{"compound": "Y2Ra3O6", "space_group": "No. 139", "system": "nitrogen substitutional on oxygen, under the most favorable growth conditions for the defect", "method": "ML-r2SCAN with HSE06 band edges", "remark": "further charges may be stable", "formation energy ΔEf with the Fermi level at the center of the bandgap [eV]": 1.65}